However they are worded, all statements below give machine-learned estimates of the named method's results, not calculations or measurements. Some random noise has been added.

System: interstitial Au at the buried interface of Nb3Ge (A15)-covered Si(001) (remark: an idealized interface); functional: ML-r2SCAN; segregation energy (best interface site versus semiconductor bulk, negative values favour pile-up): -3.8 eV.
In this work, the binding energy (neutral pair relative to its separate neutral parts, positive if bound) for the 1NN complex of the C interstitial with substitutional Bi in Si at the ML-HSE06 level is 1.1 eV.
For the Au(001)/Ga2O3(010) (β-gallia structure) stack with a sheet density of 8.0e14 Cl atoms per cm² between the layers (remark: this method failed a lab check: a work of adhesion's change between two substrates), we find the ML-r2SCAN+rVV10 work of separation to be 0.5 J/m².
Q: What is the ML-HSE06 total binding energy (neutral cluster relative to all its separate neutral parts, positive if bound) for a vacancy with two Sb and one B on neighbouring lattice sites in germanium? A: 3.1 eV.
ML-HSE06 puts the binding energy (neutral pair relative to its separate neutral parts, positive if bound) for the Bi-on-O substitution and a single Ni atom replacing Y on neighbouring sites in bixbyite Y2O3 at 3.58 eV.
We consider the vacancy-dopant cluster GeInV in Si (remark: all defects neutral), for which the ML-HSE06 total binding energy is 2.9 eV.
We report the ML-HSE06 neutral binding energy (referenced to the two isolated neutral defects, positive if pairing is favoured) for a single Ni interstitial adjacent to an extra Sc atom between lattice sites in silicon as about 1.37 eV.
